Formula, Space group, Functional, Formation enthalpy [eV atom⁻¹]
Hf4BC3, Pm-3m, ML-DFT (r2SCAN), -0.93